Machine-learning estimates for materials that may not exist

ML-HSE06+SOC gives the Ga0.5625Al0.4375As/MgS interface, (001) orientation, at the in-plane lattice constant of GaAs (remark: this method failed a lab check) a barrier height for holes going from the first layer to the second layer of 2.41 eV.

ML-r2SCAN meta-GGA predicts that the (010) surface of MgGa2GeN4 in Pnma has an ionization potential of 5.26 eV.